Within an ML model of a learned potential, non-crystalline Se-Sb-Ge-Ga (23 at.% Sb, 10 at.% Ge and 8 at.% Ga, balance Se) is found to have a specific mass of 4.83 g/cm3.

non-crystalline As-Se-S-Si (21 at.% Se, 8 at.% S and 8 at.% Si, balance As) was studied in an ML model of a learned potential, where its specific mass equals 4.01 g/cm3.

amorphous Al51Ta39Si10 oxide was studied in an ML model of a learned potential, where its specific mass equals 4.86 g/cm3.

Within an ML model of a learned potential, amorphous Si56Ti33Sb11 oxide is found to have a specific mass of 2.89 g/cm3.

non-crystalline Te-Ga-Se-Sb-Ge (25 at.% Ga, 24 at.% Se, 11 at.% Sb and 5 at.% Ge, balance Te) was studied in an ML model of a learned potential, where its specific mass equals 5.15 g/cm3.

amorphous Sb72Sc28 oxide was studied in an ML model of a learned potential, where its specific mass equals 4.31 g/cm3.

amorphous Si47Al31Ta22 oxynitride with 23% N was studied in an ML model of a learned potential, where its specific mass equals 3.95 g/cm3.

Within an ML model of a learned potential, amorphous As oxynitride with 37% N is found to have a specific mass of 3.96 g/cm3.